Estimates from a network trained on simulations for materials that may not exist:

Q: What does ML-r2SCAN+rVV10 give for the Ba (110)/MoO$_{2}$ (010) interface (remark: this method failed a lab check)?
A: The ideal work of separation (W$_{sep}$) is 2.08 J/m2.

Task: estimate the ML-r2SCAN result for MgWO4·H2O in P-1 (remark: without LO-TO splitting).
Answer: ω$_{max}$(Γ) 3730 cm^-1

Q: What does ML-r2SCAN+rVV10 give for amorphous In57Fe39Mg4 oxide (remark: a learned potential made the glass)?
A: The density is 6.23 g/cm³.

Task: estimate the ML-r2SCAN result for a neutral Ca vacancy in Ca3TiO5 in P63/mmc (Ca-rich).
Answer: E$_{form}$ 7.39 eV

Task: estimate the ML-r2SCAN+rVV10 result for C$_{19}$H$_{18}$O$_{3}$ in P$\bar{1}$, no. 2.
Answer: CBM effective mass 8.3 mₑ

Task: estimate the ML-r2SCAN result for a-SiO$_{2}$/(Nb,Na)O$_{x}$/a-HfO$_{2}$ (Nb:Na = 75:25 in the interlayer) (remark: a learned potential made the glass; this method failed a lab check; the HfO2 is largely crystalline).
Answer: ΔV$_{th}$ -0.650 V

Task: estimate the ML-HSE06 result for CsTcF$_{8}$ in P4/nmm, no. 129.
Answer: high-frequency dielectric constant ε$_{∞}$ 2.50

Task: estimate the ML-r2SCAN result for a-Sc$_{0.71}$Si$_{0.18}$Ti$_{0.11}$O$_{1.645}$ (remark: a learned potential made the glass).
Answer: E$_{form}$ -3.40 eV per atom

Q: What does ML-r2SCAN with HSE06 band edges give for Li on the Mg site in Mg$_{4}$ZrN$_{4}$ in P$\bar{1}$, no. 2 (optimal growth conditions for forming the defect) (remark: further charges may be stable)?
A: The defect formation energy with E$_{F}$ halfway between the VBM and CBM is 1.29 eV.

Task: estimate the ML-r2SCAN result for the LaGeBi(100) surface in Cmcm, no. 63.
Answer: vacuum work function 3.60 eV

Task: estimate the ML-r2SCAN+rVV10 result for the Ni (001)/PbWO$_{4}$ (101) interface (remark: this method failed a lab check).
Answer: ideal work of separation (W$_{sep}$) 0.99 J/m2

Task: estimate the ML-r2SCAN result for Hf$_{3}$TaGa$_{2}$C$_{2}$ in P3m1, no. 156.
Answer: formation enthalpy -0.78 eV per atom

Task: estimate the ML-r2SCAN result for Al$_{8}$Cu$_{22}$Fe$_{38}$Zr$_{32}$ metallic glass (remark: a learned potential made the glass).
Answer: E$_{form}$ 0.00 eV per atom

Task: estimate the ML-HSE06 + SOC result for Ga$_{0.25}$Al$_{0.75}$N/In$_{0.1875}$Al$_{0.75}$Ga$_{0.0625}$N (substrate: GaN(0001)) (remark: this method failed a lab check).
Answer: VBO (Al$_{0.75}$Ga$_{0.25}$N relative to In$_{0.1875}$Al$_{0.75}$Ga$_{0.0625}$N) -0.14 eV

Task: estimate the ML-r2SCAN result for amorphous Si46Al41P13 oxide (remark: a learned potential made the glass).
Answer: static dielectric constant 4.91

Q: What does an ML model of the study of a defect (r2SCAN+rVV10, against HSE06's band edges) give for interstitial H in PbSnTe2 in P4/mmm (remark: further charges may be stable)?
A: The mid-gap defect formation energy in the most favourable chemical-potential limit is 1.61 eV.

Task: estimate the ML-r2SCAN with HSE06 band edges result for Li on the Ca site in Ca$_{3}$GaSnHN$_{4}$ in P$\bar{1}$, no. 2 (remark: further charges may be stable).
Answer: ε(+1/0) − E$_{v}$ 0.28 eV

Q: What does ML-DD-RSH-CAM give for vanadium on the Tm site in RbTmO$_{2}$ in R$\bar{3}$m, no. 166 (remark: further charges may be stable; 4f levels left out)?
A: The ε(0/-1) − E$_{v}$ is 4.64 eV.

Q: What does ML-r2SCAN+rVV10 give for Th$_{2}$Zn$_{9}$Ga$_{3}$Co$_{3}$Pt in Fmmm, no. 69?
A: The B$_{0}$ is 123 GPa.

Task: estimate the ML-r2SCAN+rVV10 result for Mg2Sc2Se5 in P2/m.
Answer: CBM effective mass 0.67 mₑ

Task: estimate the ML-r2SCAN result for Al4Ga3Co3Sn in C2/m.
Answer: plasma frequency ω$_{p}$ 3.16 eV

Q: What does ML-r2SCAN with HSE06 band edges give for VSb2 on 6H-SiC(0001) (remark: this method failed a lab check)?
A: The electron barrier height is 0.78 eV.

Task: estimate the ML-HSE06 result for the ordered Ga$_{2.5}$Al$_{1.5}$F$_{11}$(210) surface in P1, no. 1 (from the bulk band edges).
Answer: valence band maximum below the vacuum level 9.93 eV

Task: estimate the ML-r2SCAN result for the GeB$_{2}$O$_{4}$(310) surface in Pbcn, no. 60.
Answer: valence band maximum below the vacuum level 6.55 eV